Predictions of a model fitted to DFT

| formula | theory | remark | result |
|---|---|---|---|
| NbGaO4 gate dielectric on gallium nitride | ML-r2SCAN with hybrid band edges | a learned potential made the glass; this method failed a lab check | ΔE_c (NbGaO4 minus GaN) 1.18 eV |
| amorphous Ti0.9Sr0.1O1.9 on 4H-SiC | ML-r2SCAN with hybrid band edges | a learned potential made the glass; this method failed a lab check | ΔE_c (Ti0.9Sr0.1O1.9 minus 4H-SiC) -0.39 eV |